{"formula": "Hf2CuGa5", "sg": "No. 123", "xc": "ML-DFT (r2SCAN)", "resistivity at 300 K [μΩ cm]": 10}
{"formula": "rhombohedral LaAlO3 (10-14)/zinc-blende BeTe (100) heterojunction", "xc": "ML-r2SCAN+rVV10 with HSE06 band edges", "valence offset (film less substrate) [eV]": -3.7}
{"formula": "Fe4Al11 (011)", "sg": "No. 2", "xc": "ML-DFT (r2SCAN)", "work function [eV]": 4.2}
{"formula": "Y (0001) on top of WSi2 (110)", "xc": "ML-r2SCAN+rVV10", "remark": "this method failed a lab check", "work of separation [J/m²]": 3.4}
{"formula": "Zr5P3", "sg": "No. 193", "xc": "ML-DFT (r2SCAN)", "mean linear thermal expansion at 300 K [ppm/K]": 8}
{"formula": "TiGeF6", "sg": "No. 198", "xc": "ML-DFT (r2SCAN)", "shear modulus [GPa]": 7}
{"formula": "Pm-3m SrTiO3(100) on P-1 HfZrO4(001) [baddeleyite (001)]", "xc": "ML-r2SCAN+rVV10", "remark": "this method failed a lab check", "work of separation [J/m²]": 2.2}
{"formula": "Zn3BN3", "sg": "P63/mmc", "case": "Gd on Zn's site", "xc": "ML-hybrid DFT (HSE06)", "remark": "further charges may be stable; 4f levels left out", "transition level above valence band (+1/0) [eV]": 1.8}